{"formula": "BaBe2As2", "sg": "No. 139", "xc": "ML-r2SCAN", "direction-averaged coefficient of linear thermal expansion (CLTE) at 300 K [×10⁻⁶ K⁻¹]": 14}
{"formula": "LaNiN2", "sg": "I4/mmm", "xc": "ML-r2SCAN, quasi-harmonic to first order", "r²SCAN orientation-averaged coefficient of linear thermal expansion at 300 K [×10⁻⁶ K⁻¹]": 11}
{"formula": "TaNiFe", "sg": "No. 62", "xc": "ML-r2SCAN, quasi-harmonic to first order", "r²SCAN orientation-averaged coefficient of linear thermal expansion at 300 K [×10⁻⁶ K⁻¹]": 8}
{"formula": "W5AuBi", "sg": "R3m", "xc": "ML-r2SCAN, quasi-harmonic to first order", "r²SCAN orientation-averaged coefficient of linear thermal expansion at 300 K [×10⁻⁶ K⁻¹]": 7}
{"formula": "SrFeNpO5", "sg": "No. 15", "xc": "ML-r2SCAN, quasi-harmonic to first order", "r²SCAN orientation-averaged coefficient of linear thermal expansion at 300 K [×10⁻⁶ K⁻¹]": 6}
{"formula": "K4RuO4", "sg": "No. 87", "xc": "ML-r2SCAN, quasi-harmonic to first order", "r²SCAN orientation-averaged coefficient of linear thermal expansion at 300 K [×10⁻⁶ K⁻¹]": 22}
{"formula": "Hf3O3N2", "sg": "No. 63", "xc": "ML-r2SCAN, quasi-harmonic to first order", "r²SCAN orientation-averaged coefficient of linear thermal expansion at 300 K [×10⁻⁶ K⁻¹]": 4}
{"formula": "YNi3Si2", "sg": "No. 12", "xc": "ML-r2SCAN, quasi-harmonic to first order", "r²SCAN orientation-averaged coefficient of linear thermal expansion at 300 K [×10⁻⁶ K⁻¹]": 10}
{"formula": "BaSr2O3", "sg": "No. 71", "xc": "ML-r2SCAN, quasi-harmonic to first order", "r²SCAN orientation-averaged coefficient of linear thermal expansion at 300 K [×10⁻⁶ K⁻¹]": 14}
{"formula": "TiNbO3(PO4)", "sg": "No. 4", "xc": "ML-r2SCAN", "direction-averaged coefficient of linear thermal expansion (CLTE) at 300 K [×10⁻⁶ K⁻¹]": 4}
{"formula": "Ba3CaRh2O9", "sg": "C2/c", "xc": "ML-r2SCAN, quasi-harmonic to first order", "r²SCAN orientation-averaged coefficient of linear thermal expansion at 300 K [×10⁻⁶ K⁻¹]": 11}
{"formula": "Zn2SiO4", "sg": "I-4", "xc": "ML-r2SCAN, quasi-harmonic to first order", "r²SCAN orientation-averaged coefficient of linear thermal expansion at 300 K [×10⁻⁶ K⁻¹]": 2}
{"formula": "Fe2Bi4Te4Se3", "sg": "No. 129", "xc": "ML-r2SCAN+rVV10", "direction-averaged coefficient of linear thermal expansion (CLTE) at 300 K [×10⁻⁶ K⁻¹]": 15}
{"formula": "Tb4Ge4HCl3O12", "sg": "P2/c", "xc": "ML-r2SCAN+U", "direction-averaged coefficient of linear thermal expansion (CLTE) at 300 K [×10⁻⁶ K⁻¹]": 8}
{"formula": "LiLa2LuSi2O8I2", "sg": "No. 4", "xc": "ML-r2SCAN, quasi-harmonic to first order", "r²SCAN orientation-averaged coefficient of linear thermal expansion at 300 K [×10⁻⁶ K⁻¹]": 11}
{"formula": "NbRu2", "sg": "No. 194", "xc": "ML-r2SCAN, quasi-harmonic to first order", "r²SCAN orientation-averaged coefficient of linear thermal expansion at 300 K [×10⁻⁶ K⁻¹]": 7}
{"formula": "Fe2B3Rh4", "sg": "No. 58", "xc": "ML-r2SCAN", "direction-averaged coefficient of linear thermal expansion (CLTE) at 300 K [×10⁻⁶ K⁻¹]": 9}
{"formula": "CaTlAl3O7", "sg": "No. 35", "xc": "ML-r2SCAN, quasi-harmonic to first order", "r²SCAN orientation-averaged coefficient of linear thermal expansion at 300 K [×10⁻⁶ K⁻¹]": 6}
{"formula": "Na2MnSnTe4", "sg": "No. 121", "xc": "ML-r2SCAN+rVV10", "direction-averaged coefficient of linear thermal expansion (CLTE) at 300 K [×10⁻⁶ K⁻¹]": 20}
{"formula": "Au2Ge3", "sg": "No. 123", "xc": "ML-r2SCAN, quasi-harmonic to first order", "r²SCAN orientation-averaged coefficient of linear thermal expansion at 300 K [×10⁻⁶ K⁻¹]": 17}
{"formula": "Ga4SiSbSN", "sg": "No. 115", "xc": "ML-r2SCAN+rVV10", "direction-averaged coefficient of linear thermal expansion (CLTE) at 300 K [×10⁻⁶ K⁻¹]": 7}
{"formula": "BaIn3B3I2O15", "sg": "P63/mmc", "xc": "ML-r2SCAN, quasi-harmonic to first order", "r²SCAN orientation-averaged coefficient of linear thermal expansion at 300 K [×10⁻⁶ K⁻¹]": 6}
{"formula": "Ir2Sn", "sg": "No. 62", "xc": "ML-r2SCAN, quasi-harmonic to first order", "r²SCAN orientation-averaged coefficient of linear thermal expansion at 300 K [×10⁻⁶ K⁻¹]": 9}
{"formula": "La7Ti2Zn5Co2Cu", "sg": "Pnc2", "xc": "ML-r2SCAN, quasi-harmonic to first order", "r²SCAN orientation-averaged coefficient of linear thermal expansion at 300 K [×10⁻⁶ K⁻¹]": 12}